A fitted model's guesses for possibly hypothetical materials (not calculations):

Formula, Symmetry, Case, Theory, Remark, Result
tetragonal Be3Zn4Cd2S9, P-4, "Be_{Zn}, at the allowed chemical potentials that minimize its formation energy", ML-r2SCAN with HSE06 band edges, further charges may be stable, formation energy ΔE_f with the Fermi level at the center of the bandgap 0.07 eV
rhombohedral Pb2ZrTiO6, R3m, "Nb_{Ti}, at the allowed chemical potentials that minimize its formation energy", ML-r2SCAN with HSE06 band edges, further charges may be stable, formation energy ΔE_f with the Fermi level at the center of the bandgap 0.21 eV
hexagonal Al2S3, P6_1, "S_{i}, at the allowed chemical potentials that minimize its formation energy", ML-r2SCAN with HSE06 band edges, further charges may be stable, formation energy ΔE_f with the Fermi level at the center of the bandgap 1.34 eV
HgBe2Te3, I-4m2, interstitial Cu, "an ML model of the study of a defect (r2SCAN+rVV10, against HSE06's band edges)", further charges may be stable, defect formation enthalpy at mid-gap E_F under the growth conditions most favourable to the defect 1.57 eV
monoclinic BiAsTe3, P2_1/m, Cr_{As}, "an ML model of the study of a defect (r2SCAN+rVV10, against HSE06's band edges)", further charges may be stable, defect formation enthalpy at mid-gap E_F under the growth conditions most favourable to the defect 0.20 eV
cubic ZnAm2O4, Fd-3m, "Li_{Zn}, at the allowed chemical potentials that minimize its formation energy", ML-r2SCAN with HSE06 band edges, further charges may be stable, formation energy ΔE_f with the Fermi level at the center of the bandgap -0.06 eV
CaZn(CO3)2, R-3, "Nd on Ca's site, in the growth that favours it most", ML-r2SCAN with HSE06 band edges, further charges may be stable, formation energy ΔE_f with the Fermi level at the center of the bandgap 0.54 eV
trigonal CaAs2O6, P-31m, "Li_{Ca}, at the allowed chemical potentials that minimize its formation energy", ML-r2SCAN with HSE06 band edges, further charges may be stable, formation energy ΔE_f with the Fermi level at the center of the bandgap 1.01 eV
tetragonal MnAlSi, I4mm, "H_{i}, at the allowed chemical potentials that minimize its formation energy", ML-r2SCAN with HSE06 band edges, further charges may be stable, formation energy ΔE_f with the Fermi level at the center of the bandgap 1.72 eV
kesterite Cu2BeSnSe4, -, "Be-site Ag, in the growth that favours it most", ML-r2SCAN with HSE06 band edges, further charges may be stable, formation energy ΔE_f with the Fermi level at the center of the bandgap 0.42 eV
tetragonal Al2GeSe, I-42d, "C_{Se}, at the allowed chemical potentials that minimize its formation energy", ML-r2SCAN with HSE06 band edges, further charges may be stable, formation energy ΔE_f with the Fermi level at the center of the bandgap 2.17 eV
tetragonal NaLi2AsS4, I-42m, "V_{Li}, at the allowed chemical potentials that minimize its formation energy", ML-r2SCAN+rVV10 with HSE06 band edges, further charges may be stable, formation energy ΔE_f with the Fermi level at the center of the bandgap 0.57 eV
monoclinic CuZnGa2Si3BN8, Pc, Fe_{Ga}, "an ML model of the study of a defect (r2SCAN, against HSE06's band edges)", further charges may be stable, defect formation enthalpy at mid-gap E_F under the growth conditions most favourable to the defect 0.14 eV
Mg2Be2Se3S, Pnnm, "Mg vacancy, in the growth that favours it most", ML-r2SCAN with HSE06 band edges, further charges may be stable, formation energy ΔE_f with the Fermi level at the center of the bandgap 0.38 eV
BiCuPdSe3, P212121, "As on Se's site, in the growth that favours it most", ML-r2SCAN with HSE06 band edges, further charges may be stable, formation energy ΔE_f with the Fermi level at the center of the bandgap 0.80 eV
BP, P63mc, "interstitial H, in the growth that favours it most", ML-r2SCAN with HSE06 band edges, further charges may be stable, formation energy ΔE_f with the Fermi level at the center of the bandgap 3.32 eV
rhombohedral SrZrO3, R-3c, "Zr_{i}, at the allowed chemical potentials that minimize its formation energy", ML-r2SCAN with HSE06 band edges, further charges may be stable, formation energy ΔE_f with the Fermi level at the center of the bandgap 0.05 eV
tetragonal Ag2CdSiTe4, I-42m, "P_{Si}, at the allowed chemical potentials that minimize its formation energy", ML-r2SCAN+rVV10 with HSE06 band edges, further charges may be stable, formation energy ΔE_f with the Fermi level at the center of the bandgap 1.39 eV
sillenite Bi12TiO20, -, "Zn_{Bi}, at the allowed chemical potentials that minimize its formation energy", ML-r2SCAN with HSE06 band edges, further charges may be stable, formation energy ΔE_f with the Fermi level at the center of the bandgap 1.09 eV
trigonal Y2ZnNiSe5, P-3m1, H_{i}, "an ML model of the study of a defect (r2SCAN, against HSE06's band edges)", further charges may be stable, defect formation enthalpy at mid-gap E_F under the growth conditions most favourable to the defect 1.38 eV
rhombohedral Zr3MnCu6Te6Se4, R3m, "Se_{Te}, at the allowed chemical potentials that minimize its formation energy", ML-r2SCAN with HSE06 band edges, further charges may be stable, formation energy ΔE_f with the Fermi level at the center of the bandgap 0.01 eV
tetragonal NaB3, P4/mbm, La_{Na}, "an ML model of the study of a defect (r2SCAN, against HSE06's band edges)", further charges may be stable, defect formation enthalpy at mid-gap E_F under the growth conditions most favourable to the defect 3.02 eV
Ra2SiO4, Pnma, "Hg on O's site, in the growth that favours it most", ML-r2SCAN with HSE06 band edges, further charges may be stable, formation energy ΔE_f with the Fermi level at the center of the bandgap 2.94 eV
monoclinic Sn3GeO5, P2_1, Al_{Ge}, "an ML model of the study of a defect (r2SCAN, against HSE06's band edges)", further charges may be stable, defect formation enthalpy at mid-gap E_F under the growth conditions most favourable to the defect -0.12 eV